orthorhombic TiLa2 in Pnma, (010) facet
functional: ML-r2SCAN meta-GGA
WF: 2.93 eV